# Surrogate-model predictions for known or invented materials

| compound | space group | theory | result |
|---|---|---|---|
| orthorhombic Si$_{2}$PdNb$_{5}$ | #69 | ML-r2SCAN | T$_{vis}$ of a 10 nm film 17.9 % |
| triclinic LaNaW$_{2}$O$_{8}$ | #2 | ML-r²SCAN shifted to the HSE06 gap | birefringence (λ = 589 nm) 0.084 |